# Machine-learning estimates (not simulated directly)

Ta2Ir2AlSb (P-1) / ML-r2SCAN meta-GGA / bulk modulus: 201 GPa